Neural-network predictions for known or invented materials

Crystal, Symmetry, Case, Functional, Remark, Transition level above valence band (+1/0) [eV]
thulium uranium oxide (Tm₂UO₆), "Pca2₁, #29", oxygen self-interstitial, ML-HSE06, further charges may be stable; 4f levels left out, 0.91